- intermetallic PtCu4Au4 [I4/mmm]: ML-DFT (r2SCAN) resistivity times mean free path along worst axis 12.4 ×10⁻¹⁶ Ω m²
- HoAuZn [Imm2]: ML-DFT (r2SCAN) resistivity times mean free path along worst axis 23.1 ×10⁻¹⁶ Ω m²
- intermetallic Ba2La3Zr3 [Immm]: ML-DFT (r2SCAN) resistivity times mean free path along worst axis 39.4 ×10⁻¹⁶ Ω m²
- intermetallic Hf2Rh3Ga [P-3m1]: ML-DFT (r2SCAN) resistivity times mean free path along worst axis 16.0 ×10⁻¹⁶ Ω m²
- NiRh4Al5 [P4/mmm]: ML-DFT (r2SCAN) resistivity times mean free path along worst axis 20.5 ×10⁻¹⁶ Ω m²
- intermetallic YSc2Fe2Ru [P1]: ML-DFT (r2SCAN) resistivity times mean free path along worst axis 44.1 ×10⁻¹⁶ Ω m²
- RuIr3Ga3In4Ta2 [P3m1]: ML-DFT (r2SCAN) resistivity times mean free path along worst axis 54 ×10⁻¹⁶ Ω m²
- scandium yttrium germanide (ScYGe3) [Cmcm]: ML-DFT (r2SCAN) resistivity times mean free path along worst axis 34.0 ×10⁻¹⁶ Ω m²